Values estimated by a neural network (not first-principles results):

## Pr6Fe13Sb (I4/mcm)
ML-DFT (r2SCAN) results
remark: 4f levels left out
predicted bandgap energy: 0.00 eV

## hexagonal Li3P(0001)/cubic HfO2(110)
ML-r2SCAN+rVV10 with HSE06 band edges results
barrier height for holes going from the film to the substrate: 2.91 eV

## K10Ba4VIn3O16 (P2/m), temperature: 300
ML-DFT (r2SCAN) results
directionally averaged lattice thermal conductivity κl at 300 K for a monoisotopic composition (Peierls–Boltzmann equation, r2SCAN): 1.17 W/m-K

## lanthanum oxycyanamide (111) (Fmmm)
ML-DFT (r2SCAN) results
valence band maximum below the vacuum level: 4.97 eV